# Properties predicted by machine learning for materials that may not exist

[ML-r2SCAN+rVV10] amorphous SnO2-TeO2-Ga2O3 (molar ratio 50.3:42.8:7) (remark: a learned potential made the glass): elastic modulus (E) = 79 GPa